Machine-learning estimates, not calculations

crystal, method, remark, work of separation [J/m²]
I-42m Cu2CdGeSe4 (001) on top of F-43m CdS (100), ML-estimated r²SCAN+rVV10, -, 1.1
I-42d AgGaTe2 (110) on top of P4/nmm BiOF (001), ML-estimated r²SCAN+rVV10, -, 0.3
P6_3/mcm Zr5Al3C (10-10) on top of Cmcm ZrSi2 (021), ML-estimated r²SCAN+rVV10, -, 3
Pm-3m YZn (100) on top of Fm-3m Au (111), ML-estimated r²SCAN+rVV10, -, 3.5
P-3m1 Sc2C (01-11) on top of P-31m Li2ZrF6 (10-10), ML-estimated r²SCAN+rVV10, this method failed a lab check: work of separation, 0.6
Pnnm CrB4 (001) on top of Fm-3m LaTe (100), ML-estimated r²SCAN+rVV10, -, 1.9
Be (0001)/MgAl2O4 (001), ML-estimated r²SCAN+rVV10, this method failed a lab check: a work of adhesion's change between two substrates, 0.6
Pm-3m Cu3Au (110) on top of P6/mmm HfB2 (0001), ML-estimated r²SCAN+rVV10, -, 4.2
Cmcm ZrSi2(021) on I4/mcm Zr2Si(211), ML-estimated r²SCAN+rVV10, -, 3.1
Pm-3m Ni3Ge (110) on top of Pm-3m TiRe (110), ML-estimated r²SCAN+rVV10, -, 5.4
Im-3m W (110) on top of Pm-3m ErMg (110), ML-estimated r²SCAN+rVV10, -, 3.4
P6/mmm ZrB2 (0001) on top of F-43m BeS (110), ML-estimated r²SCAN+rVV10, this method failed a lab check: work of separation, 2.2